Crystal	Symmetry	System	Method	Formation enthalpy [eV]
Ba<sub>3</sub>SrIr<sub>2</sub>O<sub>9</sub>	P-3m1, no. 164	neutral point defect v<sub>O</sub>, oxygen-rich environment	ML-r²SCAN	2.87